According to ML-r2SCAN with HSE06 band edges, Co on Sc's site in Sc2Se3 in Fddd (in the growth that favours it most) (remark: further charges may be stable) has a formation energy ΔEf with the Fermi level at the center of the bandgap of 0.91 eV.
According to ML-r2SCAN with HSE06 band edges, aluminum-site magnesium in Al8SbAs7 in F-43m, #216 (at the chemical potential limit most favorable to the defect) (remark: further charges may be stable) has a formation energy ΔEf with the Fermi level at the center of the bandgap of 0.76 eV.
At the ML model of the study of a defect (r2SCAN+rVV10, against HSE06's band edges) level, interstitial H in HoSeBr in Pmmn (remark: further charges may be stable) shows an E_form (mid-gap Fermi level, growth conditions favoring the defect) of 1.84 eV.
At the ML-r2SCAN with HSE06 band edges level, tellurium-site nitrogen in zinc-blende MgTe (at the chemical potential limit most favorable to the defect) (remark: further charges may be stable) shows a formation energy ΔEf with the Fermi level at the center of the bandgap of 1.49 eV.
At the ML-r2SCAN+rVV10 with HSE06 band edges level, aluminum-site beryllium in GaAlTe5 in I-4, #82 (at the chemical potential limit most favorable to the defect) (remark: further charges may be stable) shows a formation energy ΔEf with the Fermi level at the center of the bandgap of 0.08 eV.
At the ML model of the study of a defect (r2SCAN+rVV10, against HSE06's band edges) level, V on Bi's site in Bi2Ge2S5 in P-3m1 (remark: further charges may be stable) shows an E_form (mid-gap Fermi level, growth conditions favoring the defect) of 0.40 eV.
According to an ML model of the study of a defect (r2SCAN, against HSE06's band edges, with one trapped carrier's self-interaction removed), interstitial hydrogen in Ba2Ta2O7 in Cmcm, #63 (remark: further charges may be stable) has an E_form (mid-gap Fermi level, growth conditions favoring the defect) of -0.34 eV.
According to ML-r2SCAN+rVV10 with HSE06 band edges, a native tellurium interstitial in Co3TeSe2 in P3m1, #156 (at the chemical potential limit most favorable to the defect) (remark: further charges may be stable) has a formation energy ΔEf with the Fermi level at the center of the bandgap of 2.72 eV.